Task: estimate the ML-r2SCAN result for RhTaCu₂Ge₄ in P4mm, #99.
Answer: DOS at E_F with SOC 0.276 per eV per atom

Q: What does ML-r2SCAN+rVV10 give for Ta₂RhTe₆ in C2/m, #12?
A: The unscreened plasma energy (minimum over polarisation directions) is 1.36 eV.

Task: estimate the ML-r2SCAN result for La₂Ti₉Al₉Pd₂Pt₂ in Pm, #6.
Answer: bulk modulus B 113 GPa

Task: estimate the ML-r2SCAN result for Sr2RhNiAl6 in R-3m.
Answer: total DOS at the Fermi energy 0.284 per eV per atom

Task: estimate the ML-r2SCAN+rVV10 result for C₁₉H₁₇GeO₃ in P-1, #2.
Answer: hole DOS effective mass 8.8 mₑ

Task: estimate the ML-r2SCAN+rVV10 result for Mg2Cr2S5 in C2/m.
Answer: magnetisation μ_0M 0.242 T

Q: What does ML-r2SCAN give for BaIrZnSi₂ in I-4m2, #119?
A: The elastic tensor component C13 is 59 GPa.

Task: estimate the ML-r2SCAN result for PdIn₄ in P4/mmm, #123.
Answer: ρλ along the most favorable axis 9.8 ×10⁻¹⁶ Ω m²